1. Cu4Se3S [P-1, #2], neutral Se vacancy, at the Se-rich extreme: ML-r2SCAN+rVV10 E_form 1.16 eV
2. Na2ZrSe3 [P4/mnc, #128]: ML-r2SCAN+rVV10 average electron effective mass 0.68 m_e